Estimated by a model fitted to DFT

Task: estimate the ML-predicted HSE06 result for the Ca_In-Y_Zn complex in crystalline InGaZnO4, with Ga and Zn ordered in rows.
Answer: binding energy of the neutral pair 2.91 eV

Q: What does ML-estimated HSE06 give for Cr on C's site next to Lu on Si's site in 3C-SiC (remark: shallow levels aren't counted)?
A: The +1/0 thermodynamic level (from VBM) is 1.7 eV.

Q: What does ML-estimated HSE06 give for a F atom occupying a P site next to a F atom at an interstitial site in zinc-blende InP (F-43m)?
A: The binding energy (positive if they attract) (F_P(+2) + F_i(-1) → F_P–F_i(+1)) is 2.04 eV.

Q: What does surrogate HSE06 give for Ca at a site normally held by Ga and a single Y atom replacing Ga side by side in wurtzite GaN?
A: The association energy for Ca_Ga(-1) + Y_Ga(0) → Ca_Ga–Y_Ga(-1) is -0.07 eV.

Q: What does estimated HSE06 give for I on O's site next to interstitial F in β-Ga2O3 (C2/m) (remark: shallow levels aren't counted)?
A: The ε(+1/0) − E_V is 1.26 eV.

Task: estimate the ML-estimated HSE06 result for an extra, interstitial nickel atom beside bismuth on the silicon site in SiGe, ordered as zinc blende (the real alloy is random).
Answer: charge-conserving binding energy for Bi_Si(+1) + Ni_i(0) → Bi_Si–Ni_i(+1) 0.05 eV

Q: What does surrogate HSE06 give for Na on the Hf site next to Sr in place of one Hf atom in zircon-type HfSiO4?
A: The energy released by the reaction Na_Hf(-1) + Sr_Hf(-1) → Na_Hf–Sr_Hf(-2) is 0.59 eV.

Task: estimate the ML-estimated HSE06 result for Ga on O's site next to interstitial N in B1 MgO.
Answer: fixed-charge binding energy for Ga_O(0) + N_i(0) → Ga_O–N_i(0) 2.12 eV

Task: estimate the ML-HSE06 result for Mn replacing an Al atom beside a Ga atom occupying an Al site in wurtzite AlN (remark: shallow levels aren't counted).
Answer: ε(+2/+1) − E_V 0.68 eV

Q: What does ML-estimated r2SCAN give for the +1 state of Ga_Ge with a neighbouring V_Ge in Ge (diamond-cubic)?
A: The rate-limiting migration barrier is 1.12 eV.

Task: estimate the ML-HSE06 result for Be at a Ga site next to substitutional Nb on the Ga sublattice in zinc-blende GaAs.
Answer: binding energy of the complex formed via Be_Ga(-1) + Nb_Ga(+1) → Be_Ga–Nb_Ga(0) 0.3 eV

Q: What does estimated HSE06 give for B on In's site next to Hf on In's site in bixbyite In2O3?
A: The binding energy in the neutral charge state is 0.18 eV.

Task: estimate the ML-predicted HSE06 result for As substituting for Zr and the Sb_Zr substitutional defect side by side in HfZrO4 (Pc) (an ordered alloy).
Answer: complex binding energy for total charge -2 0.2 eV

Q: What does surrogate r2SCAN give for W_Si + V_Si complex in NiSi2 (Fm-3m) (fluorite-type)?
A: The activation energy for migration is 1.92 eV.

Q: What does surrogate HSE06 give for Ba on Zr's site next to Ge on Zr's site in m-ZrO2?
A: The binding energy evaluated at mid-gap is 0.92 eV.

Task: estimate the ML-HSE06 result for a complex of a Sc-for-Hf substitution and vanadium at an interstitial site in polar orthorhombic HfO2 (Pca21, orthorhombic) (remark: shallow levels aren't counted).
Answer: triple donor level (2+/3+) above Ev 0.28 eV

Q: What does ML-HSE06 give for the nearest-neighbour pair of a vacant Si site and one Fe atom in an interstitial position in alpha-quartz SiO2?
A: The complex binding energy, v_Si(-3) + Fe_i(0) → v_Si–Fe_i(-3) is 3.94 eV.

Q: What does estimated HSE06 give for a copper atom occupying a tin site next to an extra, interstitial copper atom in rutile SnO2?
A: The neutral complex dissociation energy is 4.95 eV.

Q: What does ML-estimated HSE06 give for one O atom in an interstitial position paired with the As monovacancy at nearest-neighbour distance in In0.5Ga0.5As, with In and Ga in alternate (001) planes (the real alloy is mostly random)?
A: The neutral complex dissociation energy is 1.26 eV.

Q: What does estimated HSE06 give for the N monovacancy paired with substitutional Be on the Si site at nearest-neighbour distance in β-Si3N4?
A: The neutral complex dissociation energy is 4.9 eV.

Task: estimate the estimated HSE06 result for a complex of C on the Al site and Cd at an Al site in θ-Al2O3 (remark: shallow levels aren't counted).
Answer: energy of the -1/-2 transition above the valence band top 5.14 eV

Q: What does ML-predicted HSE06 give for a complex of lithium on the zinc site and interstitial lithium in zinc-blende ZnSe?
A: The binding energy of the complex formed via Li_Zn(-1) + Li_i(+1) → Li_Zn–Li_i(0) is 0.61 eV.

Q: What does estimated HSE06 give for Ge replacing a La atom next to N on the O site in hexagonal La2O3 (remark: shallow levels aren't counted)?
A: The transition level above valence band (+4/+3) is 1.74 eV.

Q: What does ML-HSE06 give for C replacing a N atom paired with a Si atom occupying a B site in BN (F-43m)?
A: The defect-pair binding energy for C_N(0) + Si_B(+1) → C_N–Si_B(+1) is 0.27 eV.